Machine-learning estimates, not calculations

monoclinic HfO₂, Lu_Hf–V_Hf center / ML-estimated HSE / binding energy (positive if they attract) (between neutral defects): 0.87 eV
α-Al2O3 (R-3c), N on O's site next to Ta on Al's site / ML-HSE / binding energy (positive if they attract) (N_O(-1) + Ta_Al(0) → N_O–Ta_Al(-1)): 0.36 eV